Formula	Theory	Remark	ΔV_th [V]
amorphous SiO2/HfO2 with an oxide layer of 50% Ca and 50% Ce, at 10.9×10¹⁴ cations/cm²	ML-r²SCAN	a learned potential made the glass; this method failed a lab check; the HfO2 is largely crystalline	-0.63
stack with a mixed oxide of lanthanum (50%) and thulium (50%) between amorphous SiO2 and amorphous HfO2	ML-r²SCAN	a learned potential made the glass; this method failed a lab check; the HfO2 is largely crystalline	-0.46
stack with a mixed oxide of rubidium (75%) and calcium (25%) between amorphous SiO2 and amorphous HfO2	ML-r²SCAN	a learned potential made the glass; this method failed a lab check; the HfO2 is largely crystalline	-1.92
stack with a mixed oxide of gadolinium (50%) and cerium (50%) between amorphous SiO2 and amorphous HfO2	ML-r²SCAN	a learned potential made the glass; this method failed a lab check; the HfO2 is largely crystalline	-0.47
stack with a mixed oxide of lutetium (75%) and aluminum (25%) between amorphous SiO2 and amorphous HfO2	ML-r²SCAN	a learned potential made the glass; this method failed a lab check; the HfO2 is largely crystalline	-0.18
a-SiO2/RbO_x/a-HfO2	ML-r²SCAN	a learned potential made the glass; this method failed a lab check; the HfO2 is largely crystalline	-2.19
amorphous SiO2/HfO2 with an oxide layer of 50% Mg and 50% Rb	ML-r²SCAN	a learned potential made the glass; this method failed a lab check; the HfO2 is largely crystalline	-1.28
stack with a mixed oxide of titanium (75%) and boron (25%) between amorphous SiO2 and amorphous HfO2	ML-r²SCAN	a learned potential made the glass; this method failed a lab check; the HfO2 is largely crystalline	-0.10
stack with a mixed oxide of praseodymium (75%) and germanium (25%) between amorphous SiO2 and amorphous HfO2	ML-r²SCAN	a learned potential made the glass; this method failed a lab check; the HfO2 is largely crystalline	-0.49
stack with a mixed oxide of carbon (75%) and beryllium (25%) between amorphous SiO2 and amorphous HfO2	ML-r²SCAN	a learned potential made the glass; this method failed a lab check; the HfO2 is largely crystalline	-0.37
stack with a mixed oxide of rubidium (75%) and gadolinium (25%) between amorphous SiO2 and amorphous HfO2	ML-r²SCAN	a learned potential made the glass; this method failed a lab check; the HfO2 is largely crystalline	-1.72
a-SiO2/a-HfO2 (Ac oxide layer, 3.6×10¹⁴ cations cm⁻²)	ML-r²SCAN	a learned potential made the glass; this method failed a lab check; the HfO2 is largely crystalline	-0.60
amorphous SiO2/HfO2 with an oxide layer of 50% Ag and 50% Sr	ML-r²SCAN	a learned potential made the glass; this method failed a lab check; the HfO2 is largely crystalline	-1.17
stack with a mixed oxide of lithium (75%) and silver (25%) between amorphous SiO2 and amorphous HfO2	ML-r²SCAN	a learned potential made the glass; this method failed a lab check; the HfO2 is largely crystalline	-1.05
stack with a mixed oxide of radium (75%) and actinium (25%) between amorphous SiO2 and amorphous HfO2	ML-r²SCAN	a learned potential made the glass; this method failed a lab check; the HfO2 is largely crystalline	-0.99
amorphous SiO2/HfO2 with an oxide layer of 75% Al and 25% Y	ML-r²SCAN	a learned potential made the glass; this method failed a lab check; the HfO2 is largely crystalline	-0.02